Estimates from a network trained on simulations for possibly hypothetical materials.

We ran an ML model of a dielectric-dependent hybrid+SOC on the β-(AlₓGa₁₋ₓ)₂O₃ (x = 0.625)/β-Al₀.₂₅In₀.₂₅Ga₁.₅O₃ interface, strained to β-Al₀.₂₅Ga₁.₇₅O₃ (2̄01) (remark: this method failed a lab check) and found that its valence-band offset (β-Al₁.₂₅Ga₀.₇₅O₃ minus β-Al₀.₂₅In₀.₂₅Ga₁.₅O₃) is -0.41 eV.
When SiYTiOxNy glass (Si:Y:Ti = 82:10:8, O:N = 48:52) is calculated with ML-r2SCAN+rVV10 (remark: a learned potential made the glass), the E is 153 GPa.
We ran ML-HSE06+SOC on GaAs/Si0.96875Sn0.03125 on GaAs(110) (remark: this method failed a lab check) and found that its valence-band offset (GaAs minus Si₀.₉₆₈₇₅Sn₀.₀₃₁₂₅) is 0.01 eV.
We ran ML-r2SCAN on Ba₂RhPtPd₆ (space group Fm3̄m) and found that its E_form is -0.31 eV/atom.
We ran ML-r2SCAN+rVV10 on amorphous Pb40Ta36Al24 oxide (remark: a learned potential made the glass) and found that its density ρ is 7.23 g/cm^3.
When the dilute limit of Mo doping in Ir (space group Fm3̄m) is calculated with ML-r2SCAN, the solution energy relative to the elemental solute is -1.18 eV.
When Hf₀.₄₃Zr₀.₄₁Si₀.₀₉Al₀.₀₇O₁.₉₆₅ glass is calculated with ML-r2SCAN (remark: a learned potential made the glass), the εs is 18.6.
When amorphous Fe54Al25Y17B4 is calculated with ML-r2SCAN (remark: a learned potential made the glass), the formation energy is -0.04 eV/atom.
We ran ML-HSE06 on Cs₁₈Sn₇As₂Pd₃S₃₀ (space group P2₁) and found that its predicted energy gap is 2.49 eV.
When F-43m GaSb(110) on Fm-3m PtIn2(111) is calculated with ML-r2SCAN+rVV10 (remark: this method failed a lab check), the work of separation is 1.05 J/m^2.
When the (101) surface of Sr5Ag2O8 (space group I4/mmm) (from the bulk band edges) is calculated with ML-r2SCAN, the E_vac − E_VBM is 5.13 eV.
When K₂Cr₄O₁₃ (space group R3̄) is calculated with ML-r2SCAN+rVV10, the direction-averaged phonon thermal conductivity of the isotopically pure crystal at 300 K from the Boltzmann transport equation with r2SCAN is 0.71 W m⁻¹ K⁻¹.
We ran ML-r2SCAN on ordered Zn₀.₅Cd₀.₅Ag₂Cl₄ (space group P4/mmm) (remark: without LO-TO splitting) and found that its highest optical phonon frequency at Γ is 264 cm-1.
When Ti3FePd12 (space group P4/mmm) is calculated with ML-r2SCAN, the Drude plasma energy ħΩ_p is 2.54 eV.
We ran ML-r2SCAN on the (010) surface of TiFeSi (space group Ima2) and found that its work function φ is 4.16 eV.
We ran ML-HSE06+SOC on the In₀.₉₃₇₅Ga₀.₀₆₂₅As₀.₀₆₂₅P₀.₉₃₇₅/InₓGa₁₋ₓP (x = 0.9375) interface, strained to InP (110) (remark: this method failed a lab check) and found that its conduction-band offset (In₀.₉₃₇₅Ga₀.₀₆₂₅P minus In₀.₉₃₇₅Ga₀.₀₆₂₅As₀.₀₆₂₅P₀.₉₃₇₅) is 0.02 eV.
We ran ML-HSE06+SOC on In0.25Ga0.75As0.25Sb0.75/AlAs0.1875Sb0.8125 on GaSb(001) (remark: this method failed a lab check) and found that its valence-band offset (In₀.₂₅Ga₀.₇₅As₀.₂₅Sb₀.₇₅ minus AlAs₀.₁₈₇₅Sb₀.₈₁₂₅) is 0.44 eV.
We ran ML-r2SCAN+rVV10 on MnIr₇Pt₈Se₃₂ (space group C2/m) and found that its Drude plasma energy ħΩ_p is 1.51 eV.
When ScCu₇P₂Se₈S₂ (space group I4̄2d) is calculated with ML-r2SCAN+rVV10, the direction-averaged phonon thermal conductivity of the isotopically pure crystal at 300 K from the Boltzmann transport equation with r2SCAN is 1.26 W m⁻¹ K⁻¹.
We ran ML-r2SCAN on La₄IrPTe₂ (space group P2/m) and found that its predicted energy gap is 0.00 eV.
When VO[InO₂F(OH)] (space group P1̄) is calculated with ML-r2SCAN+U+rVV10, the G is 29.3 GPa.
When Cu₃Be (space group Pm3̄m) is calculated with ML-r2SCAN, the Drude plasma energy ħΩ_p is 8.89 eV.
We ran ML-r2SCAN+rVV10 with HSE06 band edges on I4/mmm Sr4P2O(101) on Pbca ZnAs(001) and found that its valence-band offset (Sr₄P₂O minus ZnAs) is -0.34 eV.
We ran ML-r2SCAN+rVV10 with HSE06 band edges on a praseodymium dopant on a barium site in BaZrS₃ (space group Pnma) (remark: further charges may be stable; 4f levels left out) and found that its (+1/0) defect level above the top of the valence band is 1.83 eV.
When a neutral vacant boron site in W₃BN₃ (space group P3) (B-rich) is calculated with ML-r2SCAN, the ΔEf is 1.53 eV.
When CuPd(110) on a Ni₂Si(101) (Co2Si structure) substrate is calculated with ML-r2SCAN+rVV10 (remark: this method failed a lab check), the work of separation is 3.66 J/m^2.
When HfZrMoPd (space group F4̄3m) is calculated with ML-r2SCAN, the G is 66 GPa.
We ran ML-r2SCAN+rVV10 on In₁₁Se₈₃Sn₆ glass (remark: a learned potential made the glass) and found that its density ρ is 4.77 g/cm^3.
When a vacant thallium site in RbNaTlBi (space group R3m) is calculated with ML-HSE06 (remark: further charges may be stable), the (0/-1) defect level above the top of the valence band is 0.12 eV.
When Cu(110) [Fm3̄m]/Sr₂GeSe₄(010) [Ama2], fit 2 is calculated with ML-r2SCAN+rVV10 with HSE06 band edges (remark: this method failed a lab check), the Schottky barrier height for electrons is 0.69 eV.
We ran ML-HSE06 on a tungsten-on-sulfur antisite defect in CaW₃SeS₇ (space group C2/m) (remark: further charges may be stable) and found that its (0/-1) defect level above the top of the valence band is 1.23 eV.
We ran an ML model of a learned potential on Ge₁₂Se₆₈Te₂₀ glass and found that its density ρ is 4.45 g/cm^3.